Compound	Theory	Remark	Electron barrier height [eV]
Ti₄P₃/diamond(100) Schottky contact	ML-r2SCAN with HSE06 band edges	this method failed a lab check	3.95